Learned estimates of DFT results for known or invented materials (not first-principles results):

| crystal | symmetry | system | method | remark | result |
|---|---|---|---|---|---|
| TiZrNaN3 | Cmcm | neutral N monovacancy (V_N), under nitrogen-rich conditions | ML-r2SCAN | - | formation enthalpy 2.88 eV |
| ReMo | P4/nmm | (114)-oriented surface | ML-PBEsol | - | specific surface energy 3.37 J m⁻² |
| IrF3 | R-3c | - | ML-r2SCAN | - | ion-clamped dielectric constant (r²SCAN) 4.73 |
| YB3O6 | I-42d | O self-interstitial (O_i) | ML-HSE06 | further charges may be stable | (0/−) level relative to the valence band maximum 2.40 eV |
| 2L-NbTe2Br2 | - | - | ML-r2SCAN+rVV10 | this method failed a lab check | reversible work of separation per unit interface area 0.239 J m⁻² |
| Sr5Ge2P | I4/mcm | Sr–Ge antisite pair, charge: 0 | ML-r2SCAN | - | close anti-site pair energy 3.88 eV |
| 2L-NbNi2Te2 | - | - | ML-r2SCAN+rVV10 | this method failed a lab check | reversible work of separation per unit interface area 0.376 J m⁻² |
| CrTl3S3 | P21/m | - | an ML model of an optimally tuned hybrid with spin-orbit coupling | - | predicted bandgap energy 0.77 eV |
| Ir2Sn3S3 | R-3 | (01-15)-oriented surface | ML-r2SCAN | - | specific surface energy 1.12 J m⁻² |
| a-Si0.8La0.2O1.16N0.5 on a GaN substrate | - | - | ML-r2SCAN with hybrid band edges | a learned potential made the glass; this method failed a lab check | conduction band offset (CBO, Si0.8La0.2O1.16N0.5 relative to GaN) 2.87 eV |
| NbLaCa2O6 | Pc | Co-for-Nb substitution (Co_Nb) | ML-HSE06 | further charges may be stable | (0/−) level relative to the valence band maximum 1.05 eV |
| Pd4GaGe3 | Pm | Ge and Ga on each other's sites, charge: 0 | ML-r2SCAN | - | close anti-site pair energy 0.19 eV |
| Ag2TeF6 | P42/mnm | (110) surface | ML-r2SCAN | - | specific surface energy 0.16 J m⁻² |
| In0.25Ga0.75As0.3125Sb0.6875/In0.25Al0.75Sb on InP0.6875Sb0.3125(001) | - | - | ML-HSE06 + SOC | this method failed a lab check | conduction-band edge of In0.25Al0.75Sb above that of In0.25Ga0.75As0.3125Sb0.6875 0.80 eV |
| Cr2Nb7Ta3C11 | I4/mmm | - | ML-r2SCAN | - | plasma frequency 3.81 eV |
| BeSiN2(010)/TiN(100) interface, coincidence cell 2 | - | - | ML-r2SCAN+rVV10 | this method failed a lab check | work of separation (WoS) 1.82 J m⁻² |
| InIr2Sr2 | Immm | - | ML-r2SCAN+rVV10 | - | compression modulus 81 GPa |
| FeSc12Y3B16O48 | P1 | - | ML-r2SCAN | - | hole effective mass mh* 10.9 m0 |
| Ge(110) grown on LaCuOS(101) | - | - | ML-r2SCAN+rVV10 with HSE06 band edges | - | valence-band edge of Ge above that of LaCuOS 1.13 eV |
| Ca2SiS4 | Pnma | Pm on Ca's site | ML-HSE06 | further charges may be stable; 4f levels left out | (+/0) level relative to the valence band maximum 3.48 eV |
| Al5Ta6 | P63/mmc | - | ML-r2SCAN | - | E_f -0.29 eV atom⁻¹ |
| La2SiO5 | Cmc21 | interstitial O, in the growth that favours it most | ML-r2SCAN with HSE06 band edges | further charges may be stable | defect formation enthalpy with the Fermi energy at midgap 0.77 eV |
| amorphous SiO2/HfO2 stack with an oxide layer whose cations are 50% gallium and 50% lithium at a combined areal density of 3.6×10¹⁴ cm⁻² | - | - | ML-r2SCAN | a learned potential made the glass; this method failed a lab check; the HfO2 is largely crystalline | Vth shift -0.529 V |
| Sn3Ta2Sr3GeO16 | R-3 | - | ML-HSEsol | - | E_f -2.51 eV atom⁻¹ |
| Lu3Sb5O12 | I-43m | - | ML-r2SCAN | - | ion-clamped dielectric constant (r²SCAN) 4.73 |
| VPt2 on InAs(110) | - | - | ML-r2SCAN | - | energy per unit interface area 0.88 J m⁻² |
| amorphous (ZrO2)0.97(TiO2)0.03 | - | - | ML-r2SCAN+rVV10 | a learned potential made the glass | density ρ 5.49 g cm⁻³ |
| Ni4C | Pm-3m | - | ML-r2SCAN | - | direction-averaged coefficient of linear thermal expansion (CLTE) at 300 K 9.5 ppm/°C |
| ScInN2 | P-6m2 | - | ML-r2SCAN | - | hole effective mass mh* 0.84 m0 |
| CsFe5SiNi4Te6 | I-43m | - | ML-r2SCAN | - | compression modulus 49.5 GPa |
| amorphous In79Ge13Ta8 oxide | - | - | ML-r2SCAN+rVV10 | a learned potential made the glass | density ρ 6.74 g cm⁻³ |
| Pm-3m HoHg(110) on R-3m YOF(0001) | - | - | ML-r2SCAN+rVV10 with HSE06 band edges | this method failed a lab check; 4f levels left out | Schottky barrier Φn 1.38 eV |